## Zn6In7AgSe17 [P31c]
ML-DFT (r2SCAN) results
remark: without LO-TO splitting
highest-frequency Γ mode without LO–TO splitting: 248 cm^-1

## bilayer bismuth
ML-r²SCAN+rVV10 results
remark: this method failed a lab check
work of separation W_sep: 0.374 J/m²

## B4Be2O9Zn [#60]
ML-HSE06, on the structure from r²SCAN results
high-frequency dielectric constant (HSE06): 2.77

## monolayer SnS on Ru(11-20)
ML-r²SCAN+rVV10 results
work of separation without relaxation: 4.32 J/m²